Rough figures, taken from calculations and perturbed at random

At the approximate HSE06 level, O on S's site next to Re on Mo's site in bulk 2H-MoS2 (remark: the donor level of Re_Mo is probably too deep) shows a binding energy (positive if they attract) (between neutral defects) of 0.06 eV.
According to approximate HSE06, Si occupying one Y site with Si substituting for Y as its nearest neighbour in bixbyite Y2O3 (remark: the host may rearrange around Si_Y–Si_Y(+4)) has a +4/+3 thermodynamic level (from VBM) of 0.35 eV.
At the approximate HSE06 level, La on Ca's site next to interstitial F in fluorite CaF2 shows a depth of the +1/0 level below the CBM of 8.16 eV.
According to approximate HSE06, a complex of Zn at a site normally held by Al and the Ga_Al substitutional defect at nearest-neighbour separation in alpha-Al2O3 [R-3c] has a binding energy of the pair in charge state 0 of -0.43 eV.
According to approximate HSE06, Mg replacing a Ga atom paired with a Zn_Ga substitution in β-Ga2O3 [C2/m] has a E_B (neutral) of 0.64 eV.
According to approximate HSE06, a nearest-neighbor pair of titanium on the zirconium site and hafnium on the zirconium site in monoclinic ZrO2 [P21/c] has a thermodynamic charge transition level (+1/0) from the valence band of 0.84 eV.
At the approximate HSE06 level, substitutional S on the C site adjacent to Ge substituting for Si in 4H-SiC [P63mc] shows a +1/0 level relative to the VBM of 2.77 eV.
At the approximate HSE06 level, a complex of an extra F atom between lattice sites and the C_Si substitutional defect at nearest-neighbour separation in silicon shows a binding energy of the complex formed via C_Si(0) + F_i(+1) → C_Si–F_i(+1) of 0.58 eV.
At the approximate HSE06 level, a missing Al atom beside Si in place of one Al atom in wurtzite AlN shows a distance of the +1/0 level below the conduction band of 4.44 eV.
According to approximate HSE06, substitutional phosphorus on the silicon sublattice paired with a hydrogen atom at an interstitial site in Si2N2O [Cmc21] (remark: P_Si–H_i(+2) is lower with its parts further apart) has a binding energy of the complex formed via P_Si(+1) + H_i(+1) → P_Si–H_i(+2) of -0.9 eV.
According to approximate HSE06, one W atom in place of a host Hf atom with the Sc-on-Hf substitution as its nearest neighbour in HfZrO4 [Pc] (an ordered alloy) has a transition level above valence band (+2/+1) of 0.68 eV.
At the approximate HSE06 level, a vacancy of Ga next to interstitial H in zinc-blende GaP (remark: v_Ga can rearrange into a lower defect) shows a binding energy of the pair in charge state 0 of 2.18 eV.
According to approximate HSE06, a vacancy on the O sublattice paired with one N atom in place of a host O atom at nearest-neighbour distance in baddeleyite-type HfO2 has a defect-pair binding energy for N_O(-1) + v_O(0) → N_O–v_O(-1) of -0.22 eV.
At the approximate HSE06 level, an interstitial N atom and the Mn_Ga substitutional defect on neighbouring sites in wurtzite GaN [P63mc] shows a location of ε(+2/+1) above the valence band edge of 0.33 eV.
According to approximate r2SCAN, Li_int, q = +1 in zinc-blende ZnSe has a rate-limiting migration barrier (in all three dimensions) of 0.8 eV.
At the approximate HSE06 level, a complex of a B_C substitution and Mg at a C site in C [Fd-3m] shows a binding energy in the neutral charge state of 2.45 eV.
At the approximate HSE06 level, a single Si atom replacing La directly beside the Hf_La substitutional defect in hexagonal La2O3 (remark: the host may rearrange around Hf_La–Si_La(0); a level of Hf_La(0) may be missing) shows a binding energy, neutral complex from neutral partners of 1.32 eV.
At the approximate HSE06 level, an O_N substitution next to a vacant nitrogen site in bulk hexagonal BN (remark: O_N–v_N can rearrange into a lower defect) shows a binding energy with the Fermi level at the valence band's top of -1.61 eV.
According to approximate HSE06, Be in interstitial configuration, q = +2 in rutile GeO2 has a long-range migration barrier (along [0 0 1]) of 0.71 eV.
At the approximate HSE06 level, Sn on Ga's site next to interstitial F in crystalline InGaZnO4, with Ga and Zn ordered in rows (remark: F_i can rearrange into a lower defect) shows a binding energy for all-neutral constituents of 2.45 eV.
According to approximate HSE06, a nearest-neighbor pair of a H atom at an interstitial site and a H interstitial in HfSiO4 [I41/amd] has a charge-conserving binding energy for H_i(+1) + H_i(+1) → H_i–H_i(+2) of -0.63 eV.
At the approximate HSE06 level, P on the Si site beside Ge replacing a Si atom in α-quartz SiO2 shows an energy released by the reaction Ge_Si(0) + P_Si(+1) → Ge_Si–P_Si(+1) of -0.05 eV.
At the approximate HSE06 level, Si on Ga's site next to a vacancy of Ga in zinc-blende GaAs [F-43m] (remark: v_Ga can rearrange into a lower defect) shows a neutral binding energy of 1.61 eV.
At the approximate HSE06 level, the nearest-neighbour pair of a vacant Sn site and F on the O sublattice in rutile SnO2 (remark: the host may rearrange around F_O–v_Sn(+1); F_O–v_Sn can rearrange into a lower defect; v_Sn(0) can rearrange into a lower defect; the host may rearrange around v_Sn(0); v_Sn can rearrange into a lower defect) shows a binding energy for E_F pinned at mid-gap of 1.14 eV.